Estimates for ideal, clean interfaces

surrogate r²SCAN+rVV10 predicts that a film of L12 CuAu3(110) on hexagonal InGaO3(11-20) (remark: this method failed a lab check: work of separation) has a work of separation (WoS) of 1.39 J/m2.
surrogate r²SCAN+rVV10 predicts that I-42m V3S(101) on P63/mmc Os(10-10) has a work of separation (WoS) of 4.97 J/m2.
surrogate r²SCAN+rVV10 gives the Si2N2O(010)/Pb(001) interface (remark: this method failed its lab check) an interfacial cleavage energy of 0.8 J/m2.
surrogate r²SCAN+rVV10 gives a film of fluorite-type PtIn2(110) on hexagonal Nb2GaC(10-10) a work of separation (WoS) of 1.7 J/m2.
surrogate r²SCAN+rVV10 predicts that a film of cubic CoAl(110) on orthorhombic Y4C5(010) has a work of separation (WoS) of 3 J/m2.
surrogate r²SCAN+rVV10 predicts that a film of tetragonal AgGaSe2(101) on rhombohedral Sr2NBr(0001) has a work of separation (WoS) of 0.42 J/m2.
surrogate r²SCAN+rVV10 predicts that a film of cubic InP(110) on orthorhombic AlO2H(100) has a work of separation (WoS) of 0.6 J/m2.
surrogate r²SCAN+rVV10 predicts that a film of bcc Mo(110) on hexagonal ScB2(11-20) has a work of separation (WoS) of 4.33 J/m2.
surrogate r²SCAN+rVV10 predicts that a film of L12 NbIr3(111) on cubic Ge(100) (remark: this method failed a lab check: work of separation) has a work of separation (WoS) of 3.06 J/m2.
surrogate r²SCAN+rVV10 predicts that a film of cubic ScSe(100) on L12 HfIr3(100) has a work of separation (WoS) of 3.42 J/m2.
surrogate r²SCAN+rVV10 predicts that a film of tetragonal Ti2N(111) on rhombohedral Ni3C(10-14) has a work of separation (WoS) of 4.47 J/m2.
surrogate r²SCAN+rVV10 predicts that a film of CaCu5-type YCo5(0001) on CsCl-type SmRh(100) has a work of separation (WoS) of 4.18 J/m2.
surrogate r²SCAN+rVV10 predicts that a film of tetragonal NbPd3(101) on emplectite BiCuS2(001) (remark: this method failed a lab check: work of separation) has a work of separation (WoS) of 3.05 J/m2.
surrogate r²SCAN+rVV10 gives a film of hexagonal Pd2Si(11-21) on cubic ScAl3(111) a work of separation (WoS) of 2.91 J/m2.
surrogate r²SCAN+rVV10 predicts that P42/mnm IrO2(100) on I-42d CuGaSe2(110) (remark: this method failed a lab check: work of separation) has a work of separation (WoS) of 1.36 J/m2.
surrogate r²SCAN+rVV10 predicts that a film of cubic NiMnSb(110) on orthorhombic antiperovskite Sr3SiO(100) (remark: this method failed a lab check: work of separation) has a work of separation (WoS) of 1.2 J/m2.
surrogate r²SCAN+rVV10 gives a film of hexagonal YCu5(0001) on hcp Tl(0001) a work of separation (WoS) of 1.75 J/m2.
surrogate r²SCAN+rVV10 predicts that Fm-3m Yb(110) on P63/mmc Re(10-10) has a work of separation (WoS) of 2.74 J/m2.
surrogate r²SCAN+rVV10 gives a film of rhombohedral Ni3S2(10-11) on tetragonal ZnF2(101) (remark: this method failed a lab check: work of separation) a work of separation (WoS) of 0.47 J/m2.
surrogate r²SCAN+rVV10 gives Pm-3m CoAl(111) on P63mc CdS(0001)A (remark: this method failed a lab check: work of separation) a work of separation (WoS) of 2.11 J/m2.
surrogate r²SCAN+rVV10 predicts that I4/mcm Fe2B(211) on Fm-3m TiN(100) has a work of separation (WoS) of 2.26 J/m2.
surrogate r²SCAN+rVV10 predicts that a film of pyrite-type PdAs2(110) on tetragonal CdSnP2(110) (remark: this method failed a lab check: work of separation) has a work of separation (WoS) of 1.33 J/m2.
surrogate r²SCAN+rVV10 gives a film of B2 YAg(100) on cubic PbTe(100) (remark: this method failed a lab check: work of separation) a work of separation (WoS) of 1.96 J/m2.
surrogate r²SCAN+rVV10 predicts that a film of trigonal SrMg2Sb2(0001) on orthorhombic SrCaSi(001) has a work of separation (WoS) of 1.3 J/m2.
surrogate r²SCAN+rVV10 gives a film of tetragonal Zr2Si(211) on tetragonal NdOBr(001) (remark: this method failed a lab check: work of separation) a work of separation (WoS) of 0.52 J/m2.
surrogate r²SCAN+rVV10 gives a film of hexagonal NiAs(10-10) on orthorhombic SrCaSn(100) (remark: this method failed a lab check: work of separation) a work of separation (WoS) of 1.61 J/m2.
surrogate r²SCAN+rVV10 predicts that a film of α-MoB(001) on monoclinic Pt6Si5(001) has a work of separation (WoS) of 3.57 J/m2.
surrogate r²SCAN+rVV10 predicts that a film of cubic HfPdSn(110) on rhombohedral CaCN2(01-12) has a work of separation (WoS) of 1.31 J/m2.
surrogate r²SCAN+rVV10 predicts that the Si-terminated W5Si3(110)/Al(001) interface (remark: this method has passed no lab check, and failed one on pairs that react) has an interfacial cleavage energy of 2.1 J/m2.
surrogate r²SCAN+rVV10 predicts that a film of cubic LaCd(110) on hexagonal InGaO3(11-20) (remark: this method failed a lab check: work of separation) has a work of separation (WoS) of 2.84 J/m2.
surrogate r²SCAN+rVV10 predicts that Pm-3m CoGa(110) on Fm-3m Co2FeSi(111) has a work of separation (WoS) of 3.77 J/m2.
surrogate r²SCAN+rVV10 predicts that Pmn21 Cu2HgSiSe4(110) on I41/amd TbAsO4(110) has a work of separation (WoS) of 0.47 J/m2.